Calculated results with some random noise added

- wurtzite gallium nitride, Cd dopant on a Ga site neighboring a Zn dopant on a Ga site: approximate HSE06 binding energy (positive if they attract) (Fermi level at mid-gap) -0.84 eV
- alpha-tin monoxide (P4/nmm), Na dopant on a Sn site neighboring a vacancy on the O sublattice: approximate HSE06 binding energy (positive if they attract) (Fermi level at the valence band's top) 0.76 eV
- m-hafnium oxide, Lu dopant on a Hf site neighboring a Sc dopant on a Hf site: approximate HSE06 binding energy (positive if they attract) (Lu_Hf(-1) + Sc_Hf(-1) → Lu_Hf–Sc_Hf(-2)) -0.55 eV
- monoclinic ordered Hf0.5Zr0.5O2 (Pc), diffusion of interstitial Pd, ordered ferroelectric, neutral charge state: approximate r2SCAN migration barrier (along [1 0 0]) 1.1 eV
- α-alumina, C dopant on an Al site neighboring a Ti dopant on an Al site: approximate HSE06 (remark: C_Al–Ti_Al(0) has rearranged away from the named sites) binding energy (positive if they attract) (C_Al(0) + Ti_Al(0) → C_Al–Ti_Al(0)) 1.15 eV
- cubic boron arsenide, Be dopant on a B site neighboring a Be dopant on a B site: approximate HSE06 binding energy (positive if they attract) (Be_B(-1) + Be_B(-1) + h⁺ → Be_B–Be_B(-1)) -0.5 eV
- cubic ZnTe (zinc telluride) (F-43m), diffusion of interstitial Cr, zinc-blende, neutral charge state, unpaired electrons: 4: approximate r2SCAN (remark: The search reached its limit of time before it had tried every likely hop, so a lower path is likelier than usual; In r2SCAN, at the highest saddle, a mostly filled level lies 0.15 eV above the host's conduction edge, so with that method's gap the defect may not hold this charge there; The lowest form's or the saddle's largest moves, in the smaller cell and then in HSE06, add up to over 0.8 Å, so HSE06's value is less sure) migration barrier (in all three dimensions) 0.63 eV
- β-gallium oxide, Hf dopant on a Ga site neighboring a Mg dopant on a Ga site: approximate HSE06 transition level above valence band (+1/0) 0.72 eV
- orthorhombic Si2N2O (disilicon dinitride oxide) (Cmc21), B dopant on a Si site neighboring a vacancy on the O sublattice: approximate HSE06 (remark: the host may rearrange around B_Si–v_O(-3); B_Si–v_O(-3) may not be converged; at or just beyond a band edge in HSE06) transition level above valence band (-1/-3) 7.28 eV
- α-quartz germanium dioxide, N dopant on an O site neighboring an Y dopant on a Ge site: approximate HSE06 (remark: N_O–Y_Ge can rearrange into a lower defect; the host may rearrange around N_O–Y_Ge(+2); the host may rearrange around N_O(+2); Y_Ge can rearrange into a lower defect) binding energy (positive if they attract) (N_O(+2) + Y_Ge(0) → N_O–Y_Ge(+2)) 3.86 eV
- zinc-blende indium phosphide, Se dopant on a P site neighboring a vacancy on the P sublattice: approximate HSE06 (remark: the host may rearrange around Se_P–v_P(0)) transition level above valence band (+2/0) 0.84 eV
- bixbyite yttrium oxide, N dopant on an O site neighboring a vacancy on the Y sublattice: approximate HSE06 (remark: N_O–v_Y(-4) may not be converged) transition level above valence band (-3/-4) 4.61 eV